ML-r2SCAN meta-GGA gives orthorhombic Ba<sub>6</sub>Cr<sub>3</sub>PPd<sub>5</sub>Pt<sub>5</sub> (No. 71) an enthalpy of formation of -0.65 eV/atom.
ML-r2SCAN+rVV10 with HSE06 band edges gives Hf(0001)/Y<sub>2</sub>SiO<sub>5</sub>(001) an electron injection barrier of 2.18 eV.